A fitted model's guesses for known or invented materials

Crystal; Symmetry; Method; Result
monoclinic C16H12CoN2O4; Cc, No. 9; ML-r2SCAN+rVV10; rigidity modulus 7.6 GPa
molybdenum containing dissolved cadmium at 800 kelvin; -; ML-DFT-r2SCAN; free energy of solute segregation to grain boundaries -0.98 eV